# Learned estimates of DFT results

Sc₁₀C₃Sb₄(001) slab (I4/mmm) / ML-r²SCAN / adsorption energy of H by r2SCAN: 0.02 eV